Surrogate-model predictions

## ruthenium metal in P63/mmc, No. 194, migration of the Se_{Ru}–V_{Ru} pair, hcp
ML-r²SCAN results
migration barrier: 2.03 eV

## bixbyite scandia, S-Sr pair (S_{O}–Sr_{Sc})
surrogate HSE results
binding energy (positive if they attract) (S_O(+4) + Sr_Sc(+1) → S_O–Sr_Sc(+5)): 1.24 eV

## alpha-aluminum oxide, C-O pair (C_{O}–O_{i})
ML-estimated HSE results
remark: shallow levels aren't counted
transition level above valence band (-2/-4): 5.59 eV

## 3C-SiC in F-43m, Be on Si's site next to Se on C's site
ML-HSE results
remark: shallow levels aren't counted
transition level below conduction band (+1/0): 2.03 eV

## rutile titania in P42/mnm, No. 136, Mg-Sn pair (Mg_{Ti}–Sn_{Ti})
estimated HSE results
binding energy (positive if they attract) (Mg_Ti(0) + Sn_Ti(0) → Mg_Ti–Sn_Ti(0)): 0.07 eV

## tungstenite (tungsten disulphide) in P63/mmc, No. 194, Ti-F pair (Ti_{W}–F_{i})
surrogate HSE results
binding energy (positive if they attract) (between neutral defects): 0.39 eV

## monoclinic hafnia, Sc-Cr pair (Sc_{Hf}–Cr_{i})
ML-estimated HSE results
remark: shallow levels aren't counted
transition level above valence band (+3/+2): 1.38 eV

## monoclinic zirconium dioxide in P21/c, No. 14, Re-Cu pair (Re_{Zr}–Cu_{i})
estimated HSE results
binding energy (positive if they attract) (between neutral defects): 0.85 eV

## wurtzite GaN in P63mc, Hf on Ga's site next to Zr on Ga's site
surrogate HSE results
remark: shallow levels aren't counted
transition level above valence band (+2/+1): 3.01 eV

## HfSiO4 in I41/amd, Fe on Hf's site next to La on Hf's site
ML-HSE results
remark: shallow levels aren't counted
transition level above valence band (-2/-3): 4.66 eV

## wurtzite AlN in P63mc, Na on Al's site next to P on Al's site
ML-predicted HSE results
remark: shallow levels aren't counted
transition level above valence band (+2/+1): 0.37 eV

## zinc-blende AlAs in F-43m, Ba on Al's site next to Se on As's site
estimated HSE results
remark: shallow levels aren't counted
transition level above valence band (+1/0): 0.4 eV

## silicon-I, Ge-Pd pair (Ge_{Si}–Pd_{Si})
ML-HSE results
binding energy (positive if they attract) (Ge_Si(0) + Pd_Si(0) → Ge_Si–Pd_Si(0)): 0.1 eV

## IGZO in P2/m, No. 10, Ge-W pair (Ge_{Zn}–W_{Zn}), an ordered alloy
ML-estimated HSE results
binding energy (positive if they attract) (Ge_Zn(+2) + W_Zn(+1) + e⁻ → Ge_Zn–W_Zn(+2)): -0.35 eV

## alpha-quartz SiO2 in P3221, B on Si's site next to Cu on Si's site
ML-HSE results
binding energy (positive if they attract) (B_Si(0) + Cu_Si(0) → B_Si–Cu_Si(0)): 1.36 eV

## bixbyite In2O3 in Ia-3, Ca on In's site next to interstitial Cu
surrogate HSE results
binding energy (positive if they attract) (Ca_In(0) + Cu_i(+2) → Ca_In–Cu_i(+2)): 1.25 eV

## zinc-blende SiGe, S-O pair (S_{Ge}–O_{i}), an ordered alloy
ML-HSE results
binding energy (positive if they attract) (S_Ge(0) + O_i(0) → S_Ge–O_i(0)): 0.71 eV

## rutile stannic oxide, N-P pair (N_{O}–P_{Sn})
ML-HSE results
remark: shallow levels aren't counted
transition level below conduction band (+1/0): 0.91 eV

## hexagonal lanthana, Ga-H pair (Ga_{O}–H_{i})
estimated HSE results
binding energy (positive if they attract) (Ga_O(-1) + H_i(-1) → Ga_O–H_i(-2)): 0.51 eV

## ZB gallium(III) arsenide, Li-S pair (Li_{Ga}–S_{As})
ML-estimated HSE results
binding energy (positive if they attract) (Li_Ga(-2) + S_As(+1) → Li_Ga–S_As(-1)): 1.18 eV

## zinc-blende GaP in F-43m, P on Ga's site next to interstitial O
ML-HSE results
remark: shallow levels aren't counted
transition level below conduction band (+2/+1): 1.27 eV

## HZO in Pc, No. 7, C-Fe pair (C_{O}–Fe_{Zr}), an ordered alloy
ML-estimated HSE results
remark: shallow levels aren't counted
transition level above valence band (+5/+4): 1.81 eV

## diamond (carbon), N-Cu pair (N_{C}–Cu_{i})
surrogate HSE results
binding energy (positive if they attract) (N_C(0) + Cu_i(0) → N_C–Cu_i(0)): 3.09 eV

## cubic Y2O3 in Ia-3, Fe on Y's site next to Se on O's site
ML-HSE results
binding energy (positive if they attract) (Fe_Y(0) + Se_O(+2) → Fe_Y–Se_O(+2)): 1.37 eV